Estimates, from a fitted model

Table. ML-estimated energy gap [electron-volts].
Ag2FeCl4 | 2.83
Ne0.97Ru0.03 | 15.06
Al2TiNiO6 | 2.94
Ba2As0.97Sb1.03S5 | 1.95
Sc2NCl3 | 3.03
Ba0.15Ca2.85Cl2Fe2O5 | 2.12
Ba2ScTaS6 | 1.41
CdHg3(SeF2)2 | 2.33